# Approximate values from a learned model for possibly hypothetical materials

We ran ML-r2SCAN+rVV10 with HSE06 band edges on Al(Sn) in Pt2SnS6 (C2/m, #12) (Δμ at the growth limit of lowest defect ΔH_f) (remark: further charges may be stable) and found that its charge-state 0 formation energy (E_F at the VB maximum) is 1.06 eV.

When Sc6GaBi2RuPt2C2 (P4/mmm) is calculated with ML-r²SCAN, the universal elastic anisotropy (A_U) is 0.52.

We ran ML-r²SCAN on Ta2Ni14PdRuRh2 (I4/mmm, #139) and found that its current spin polarization is 20 %.

When Y3Zr4ScZn19Ag (P-3m1, #164) is calculated with ML-r²SCAN, the hyperbolic bandwidth is 0.000 eV.

When C16H30Ba2O4 (C2) is calculated with ML-r2SCAN+rVV10, the P-wave velocity V_P is 3.55 km s⁻¹.

We ran ML-r2SCAN + SOC on Ba2RhNpS6 (C2/m, #12) and found that its magnitude of the valence-band spin splitting is 0.00 meV.

We ran ML-HSE06 on SSc15W8O48 (C2, #5) and found that its volume per atom is 11.3 Å3/atom.

We ran ML-r²SCAN on ZrNiP2 (P63/mmc, #194) and found that its CIE L* is 74.4.

We ran ML-r²SCAN on Al2CrRe3Ni14 (P4/mmm, #123) and found that its volume per atom is 11.5 Å3/atom.

We ran ML-r2SCAN+rVV10 on Ba3BiN (Pmmn) and found that its lattice vibrational free energy at 200 K is -21.8 meV atom⁻¹.

We ran ML-r²SCAN on HfTeO4 (Pnc2, #30) and found that its formation energy with SOC is -2.38 eV atom⁻¹.

When the scandium(0001)–brookite-structured titanium dioxide (110) interface is calculated with ML-r2SCAN+rVV10, the equilibrium interface separation d_eq is 0.97 Å.

We ran ML-r2SCAN, against HSE06's band edges on interstitial Au in SrBeO2 (C2221) and found that its deepest defect transition level, from the nearer of the VBM and CBM is 1.83 eV.

We ran ML-r2SCAN+rVV10 on FrBeCl3 (C2/m, #12) and found that its ΔE to next CB is 0.82 eV.

We ran ML-r²SCAN on BaTmCuS3 (P21/m, #11) (remark: 4f moments left out) and found that its MFA critical temperature T_c is 42 K.

When the (21-34) surface of KTlO2 (R-3m) is calculated with ML-r²SCAN, the estimated surface band gap is 1.21 eV.